Estimated by a model fitted to DFT

With ML-HSE06, we obtain for Sb on Si's site next to interstitial H in beta-Si3N4 an energy lowering upon pairing, Sb_Si(-1) + H_i(-1) → Sb_Si–H_i(-2) of 0.31 eV. With ML-HSE06, we obtain for the Hf_Zn-In_Zn complex in ZnTe [F-43m] a neutral complex dissociation energy of 0.16 eV. With surrogate HSE06, we obtain for a single Mn interstitial paired with S substituting for O at nearest-neighbour distance in β-Ga2O3 a fixed-charge binding energy for S_O(0) + Mn_i(+1) → S_O–Mn_i(+1) of 0.04 eV. With ML-HSE06, we obtain for a nearest-neighbor pair of Si substituting for O and P replacing a Si atom in α-quartz SiO2 [P3221] a binding energy of the complex formed via P_Si(-1) + Si_O(-2) → P_Si–Si_O(-3) of 1.12 eV.